## SrLi9TiCo9Si5O28 in P21/m, monoclinic
ML-r2SCAN+U results
volume magnetization μ0M: 0.005 T

## Tb3GdCr4O12 in Pnma
ML-r2SCAN+U results
remark: 4f moments left out
volume magnetization μ0M: 0.008 T

## Th3CoTe2 in P4/mmm, tetragonal
ML-r2SCAN+rVV10 results
volume magnetization μ0M: 0.016 T

## Mn3Cr3Cu6Si2Ir3Pt3 in C2, monoclinic
ML-r2SCAN meta-GGA results
volume magnetization μ0M: 0.004 T